According to ML-r2SCAN+rVV10 with HSE06 band edges, Cu on Zr's site in Cu2ZrSe3 in C2/m (in the growth that favours it most) (remark: further charges may be stable) has a defect formation energy E^f for a mid-gap Fermi level of 1.2 eV.

According to ML-r2SCAN with HSE06 band edges, Mg incorporated on the Na sublattice in sodium metaphosphate in P-1 (growth conditions giving the lowest defect formation energy) (remark: further charges may be stable) has a defect formation energy E^f for a mid-gap Fermi level of 0.5 eV.

At the ML-r2SCAN+rVV10 with HSE06 band edges level, F incorporated on the S sublattice in arsenic trisulfide in P-1 (growth conditions giving the lowest defect formation energy) (remark: further charges may be stable) shows a defect formation energy E^f for a mid-gap Fermi level of 1.1 eV.

At the ML model of the study of a defect (r2SCAN+rVV10, against HSE06's band edges) level, an interstitial S atom in indium aluminum antimonide (InAl2Sb3) in P63mc (remark: further charges may be stable) shows a formation energy of the defect with the Fermi level at mid-gap, under growth conditions that favour it of 2.2 eV.

According to ML-r2SCAN+rVV10 with HSE06 band edges, Li incorporated on the Ca sublattice in calcium aluminum telluride (CaAl2Te4) in P4/nbm (growth conditions giving the lowest defect formation energy) (remark: further charges may be stable) has a defect formation energy E^f for a mid-gap Fermi level of 0.4 eV.

According to ML-r2SCAN with HSE06 band edges, an O vacancy defect in zinc orthostannate in P4122 (growth conditions giving the lowest defect formation energy) (remark: further charges may be stable) has a defect formation energy E^f for a mid-gap Fermi level of 0.1 eV.

At the ML-r2SCAN with HSE06 band edges level, a F vacancy defect in rubidium hexafluoroarsenate in R-3m (growth conditions giving the lowest defect formation energy) (remark: further charges may be stable) shows a defect formation energy E^f for a mid-gap Fermi level of 1.0 eV.

At the ML model of the study of a defect (r2SCAN+rVV10, against HSE06's band edges, with one trapped carrier's self-interaction removed) level, interstitial H in Ca3BiI3 in P21/m (remark: further charges may be stable) shows a formation energy of the defect with the Fermi level at mid-gap, under growth conditions that favour it of 1.2 eV.

At the ML-r2SCAN with HSE06 band edges level, Rh incorporated on the Zn sublattice in magnesium zinc oxide (MgZnO2) in Cm (growth conditions giving the lowest defect formation energy) (remark: further charges may be stable) shows a defect formation energy E^f for a mid-gap Fermi level of 1.6 eV.

According to an ML model of the study of a defect (r2SCAN, against HSE06's band edges), an interstitial Li atom in strontium lanthanum gallate in Cmcm (remark: further charges may be stable) has a formation energy of the defect with the Fermi level at mid-gap, under growth conditions that favour it of 0.8 eV.

At the ML-r2SCAN with HSE06 band edges level, N incorporated on the O sublattice in indium phosphate in Cmcm (growth conditions giving the lowest defect formation energy) (remark: further charges may be stable) shows a defect formation energy E^f for a mid-gap Fermi level of 2.4 eV.

At the ML-r2SCAN with HSE06 band edges level, Mg on the Ba site in barium magnesium zirconium nitride (Ba4MgZr2N6) in Fddd (growth conditions giving the lowest defect formation energy) (remark: further charges may be stable) shows a defect formation energy E^f for a mid-gap Fermi level of 1.2 eV.

At the ML model of the study of a defect (r2SCAN+rVV10, against HSE06's band edges) level, O incorporated on the Cl sublattice in hafnium tungsten chloride (HfW3Cl10) in C2/m (remark: further charges may be stable) shows a formation energy of the defect with the Fermi level at mid-gap, under growth conditions that favour it of 1.0 eV.

At the ML-r2SCAN with HSE06 band edges level, a substitutional Al impurity in germanium in P63/mmc (growth conditions giving the lowest defect formation energy) (remark: further charges may be stable) shows a defect formation energy E^f for a mid-gap Fermi level of -0.1 eV.

At the ML-r2SCAN with HSE06 band edges level, Se incorporated on the As sublattice in loellingite iron diarsenide (growth conditions giving the lowest defect formation energy) (remark: further charges may be stable) shows a defect formation energy E^f for a mid-gap Fermi level of 0.2 eV.

At the ML-r2SCAN with HSE06 band edges level, Hf incorporated on the Zn sublattice in barium lanthanum zinc oxide (BaLa2ZnO5) in I4/mcm (growth conditions giving the lowest defect formation energy) (remark: further charges may be stable) shows a defect formation energy E^f for a mid-gap Fermi level of 0.1 eV.

At the ML-r2SCAN with HSE06 band edges level, a Pd interstitial in As2K4PdS8 in P-1 (growth conditions giving the lowest defect formation energy) (remark: further charges may be stable) shows a defect formation energy E^f for a mid-gap Fermi level of 1.2 eV.

According to ML-r2SCAN+rVV10 with HSE06 band edges, Sc incorporated on the S sublattice in magnesium chromium sulfide (Mg2Cr2S5) in P2/m (growth conditions giving the lowest defect formation energy) (remark: further charges may be stable) has a defect formation energy E^f for a mid-gap Fermi level of 3.6 eV.

According to ML-r2SCAN+rVV10 with HSE06 band edges, Ag on Zn's site in CuZn2AlTe4 in I-42m (in the growth that favours it most) (remark: further charges may be stable) has a defect formation energy E^f for a mid-gap Fermi level of -0.2 eV.

According to ML-r2SCAN+rVV10 with HSE06 band edges, a Ga vacancy defect in AlAs4B2Ga in I-4 (growth conditions giving the lowest defect formation energy) (remark: further charges may be stable) has a defect formation energy E^f for a mid-gap Fermi level of 2.5 eV.

According to an ML model of the study of a defect (r2SCAN, against HSE06's band edges), interstitial Ni in Cu2CdGeSeS3 in Cm (remark: further charges may be stable) has a formation energy of the defect with the Fermi level at mid-gap, under growth conditions that favour it of 1.9 eV.

At the ML-r2SCAN with HSE06 band edges level, Nb on Ti's site in CaSc2TiO6 in R3 (in the growth that favours it most) (remark: further charges may be stable) shows a defect formation energy E^f for a mid-gap Fermi level of -0.7 eV.

According to ML-r2SCAN with HSE06 band edges, an interstitial H atom in lithium hexathiohypodiphosphate in P-3m1 (growth conditions giving the lowest defect formation energy) (remark: further charges may be stable) has a defect formation energy E^f for a mid-gap Fermi level of 1.8 eV.

At the ML-r2SCAN+rVV10 with HSE06 band edges level, O incorporated on the Mg sublattice in lithium magnesium antimonide (LiMgSb) in P63mc (growth conditions giving the lowest defect formation energy) (remark: further charges may be stable) shows a defect formation energy E^f for a mid-gap Fermi level of 2.4 eV.

At the ML-r2SCAN+rVV10 with HSE06 band edges level, Sb incorporated on the Se sublattice in GeSSe in P21/c (growth conditions giving the lowest defect formation energy) (remark: further charges may be stable) shows a defect formation energy E^f for a mid-gap Fermi level of 1.2 eV.

According to ML-r2SCAN with HSE06 band edges, an As interstitial in AsInS3 in Cmc21 (growth conditions giving the lowest defect formation energy) (remark: further charges may be stable) has a defect formation energy E^f for a mid-gap Fermi level of 0.8 eV.

According to ML-r2SCAN+rVV10 with HSE06 band edges, a Te vacancy defect in Ge2STe in Pm (growth conditions giving the lowest defect formation energy) (remark: further charges may be stable) has a defect formation energy E^f for a mid-gap Fermi level of 1.4 eV.

At the ML-r2SCAN with HSE06 band edges level, a F vacancy defect in zinc hexafluorogermanate in R-3 (growth conditions giving the lowest defect formation energy) (remark: further charges may be stable) shows a defect formation energy E^f for a mid-gap Fermi level of 0.4 eV.

According to ML-r2SCAN+rVV10 with HSE06 band edges, Sr on the Ba site in barium strontium manganese telluride (BaSrMnTe3) in R3 (growth conditions giving the lowest defect formation energy) (remark: further charges may be stable) has a defect formation energy E^f for a mid-gap Fermi level of 0.0 eV.

At the ML model of the study of a defect (r2SCAN+rVV10, against HSE06's band edges) level, an interstitial Li atom in AgAs2In3Te2 in P-4m2 (remark: further charges may be stable) shows a formation energy of the defect with the Fermi level at mid-gap, under growth conditions that favour it of 0.4 eV.

According to ML-r2SCAN+rVV10 with HSE06 band edges, an O interstitial in O7SeTe2 in Pmn21 (growth conditions giving the lowest defect formation energy) (remark: further charges may be stable) has a defect formation energy E^f for a mid-gap Fermi level of 1.4 eV.

According to ML-r2SCAN+rVV10 with HSE06 band edges, N incorporated on the S sublattice in Cd4S3Se in R3m (growth conditions giving the lowest defect formation energy) (remark: further charges may be stable) has a defect formation energy E^f for a mid-gap Fermi level of 2.9 eV.